Rough figures, taken from calculations and perturbed at random.

With exchange and correlation described by approximate r2SCAN+rVV10 with HSE06 band edges, the Φ<sub>Bp</sub> for YPt<sub>2</sub> (100) [Fd-3m] deposited on K<sub>2</sub>O (111) [Fm-3m] (remark: this method failed a lab check: a barrier's change between two metals on one substrate) is about 2.13 eV.
Modelling Mn interstitial migration in rhombohedral LiTaO<sub>3</sub> (R3c, doubly positive, unpaired electrons: 5) with approximate HSE06, one finds that the 3D migration energy barrier E<sub>m</sub> is about 1.96 eV.
Entry for a V<sub>O</sub>-In<sub>Sn</sub> pair in tetragonal SnO: approximate HSE06 pairing energy (Fermi energy at the conduction band edge, energy released on pairing) = about 0.0 eV.
Here the interface segregation energy with respect to a bulk-like site in Si<sub>0.75</sub>Ge<sub>0.25</sub> for the Si/Si<sub>0.75</sub>Ge<sub>0.25</sub>(001) heterostructure with C replacing an interfacial Ge or Si atom (0.41×10¹⁴ per cm²) (remark: the alloy is an ordered stand-in) is given by approximate r2SCAN as -0.09 eV.
System: ZnAl<sub>2</sub>S<sub>4</sub> (100) [Fd-3m] with a PbTe (100) [Fm-3m] overlayer; functional: approximate r2SCAN+rVV10 with HSE06 band edges; E<sub>v</sub>(PbTe) - E<sub>v</sub>(ZnAl<sub>2</sub>S<sub>4</sub>): 3.06 eV.
The approximate r2SCAN+rVV10 number for the separation work of LaPd<sub>3</sub> (111) [Pm-3m]/Mg<sub>4</sub>Ta<sub>2</sub>O<sub>9</sub> (0001) [P-3c1] (remark: this method failed a lab check: work of separation) is 1.3 J/m^2.
The approximate r2SCAN result for the (2-/-) CTL above the VBM of a Mg<sub>B</sub>-C<sub>N</sub> pair in h-BN (remark: C_N–Mg_B(-1) has rearranged away from the named sites; C_N–Mg_B(-2) has rearranged away from the named sites) is 3.01 eV.
For a system consisting of selenium incorporated interstitially in an amorphous Ti<sub>0.50</sub>(Si,Ge)0.50 film contacting Si<sub>0.5</sub>Ge<sub>0.5</sub> (site 1 of sample 3, with 1 titanium, 4 germanium and 4 silicon neighbors), the approximate r2SCAN (Ansatz, on VASP's structure, k points: 4) n-SBH change is about 0.28 eV.
With exchange and correlation described by approximate HSE06, the metastable (0/+) CTL below the CBM for an Y<sub>Zr</sub>-C<sub>O</sub> pair in ordered Hf<sub>0.5</sub>Zr<sub>0.5</sub>O<sub>2</sub> (Pc, an ordered alloy) is about 2.66 eV.
